ML estimates for real and hypothetical materials:

ML-r2SCAN gives tetragonal Ru4Ir3Si (space group P4/mmm) an intrinsic resistivity at 300 K of 17.4 μΩ·cm.
ML-r2SCAN+U gives orthorhombic Sr2ZnSe3O9 (space group Cmmm) (300 K) a lattice thermal conductivity without isotope scattering of 1.38 W/(m K).
ML-r2SCAN predicts that tetragonal CuTaMgGeO6 (space group I4_1md) has a heat of formation of -2.23 eV atom⁻¹.
ML-r2SCAN gives the (10-11) surface of hexagonal Ga2RhMg6 (space group P-62m) a γ_surf of 0.95 J m-2.
ML-r2SCAN+rVV10 gives amorphous Sb18Te57Se25 (remark: a learned potential made the glass) a formation energy of 0.02 eV atom⁻¹.
ML-r2SCAN+rVV10 gives tetragonal Zn3P2 (space group P4_2/nmc) an isotope-pure κ_ph at T = 300 K, averaged over directions (BTE, r2SCAN) of 1.44 W/(m K).
ML-r2SCAN gives tetragonal CoLi3O2 (space group P4_2/mnm) (300 K) a lattice thermal conductivity without isotope scattering of 6.3 W/(m K).
ML-r2SCAN predicts that orthorhombic In5Cu3La2 (space group Ima2) has an estimated band-gap energy of 0.00 eV.
ML-r2SCAN+rVV10 predicts that monoclinic C14H18N4O4 (space group P2_1/c) has an effective mass of a hole (m*_h) of 7.9 m_e.
ML-r2SCAN predicts that the dilute limit of Rh doping in Au has an enthalpy of solution from the pure element of 0.53 eV.
ML-r2SCAN gives the dilute limit of Sn doping in hexagonal Ti (space group P6_3/mmc) an enthalpy of solution from the pure element of -1.10 eV.
ML-r2SCAN+rVV10 predicts that amorphous Co52Hf48 oxynitride with 10% N (remark: a learned potential made the glass) has a ρ of 8.02 g/cm^3.
ML-RPBE predicts that the (10-10) surface of hexagonal AlCdY3S7 (space group P6_3) has a ΔE_ads(CO) at the RPBE level of -0.41 eV.
ML-r2SCAN gives cubic Al10Mn (space group Fd-3m) an estimated band-gap energy of 0.00 eV.
ML-HSE06 predicts that tetragonal EuNa2GeS4 (space group I-42m) has an optical permittivity ε_opt of 4.40.
ML-r2SCAN+rVV10 predicts that a P2_1 AsS2(100)/I4/mcm SrS2(112) junction, lattice match 3 (remark: this method failed a lab check) has an interface separation energy of 0.54 J m-2.
ML-r2SCAN predicts that rhombohedral ordered MgS0.25Se0.75 (space group R3m) has an isotope-pure κ_ph at T = 300 K, averaged over directions (BTE, r2SCAN) of 18.8 W/(m K).
ML-HSE06 with spin-orbit coupling where it matters, averaged at 300 K, over all directions predicts that orthorhombic Y3Rb3Se4S2 (space group Cmcm) (carriers: holes) has a direction-averaged hole mass from HSE06 of 0.75 m_e.
ML-r2SCAN+rVV10 gives the (102) surface of In4As2Se3 (space group P21) a γ_surf of 0.58 J m-2.
ML-HSE06 predicts that monoclinic C4H16I4S2O2Sn (space group P2_1/c) has an estimated band-gap energy of 2.35 eV.
ML-r2SCAN gives tetragonal PtHfCa (space group I4/mmm) a heat of formation of -0.82 eV atom⁻¹.
ML-r2SCAN+rVV10 gives the (112) surface of tetragonal GaLiTe2 (space group P-4m2) an IP of 5.51 eV.
ML-r2SCAN predicts that triclinic NbHf6GdO16 (space group P1) has an effective mass of a hole (m*_h) of 3.17 m_e.
ML-r2SCAN+rVV10 gives GaNbSbO5 (space group Imm2) an estimated band-gap energy of 0.00 eV.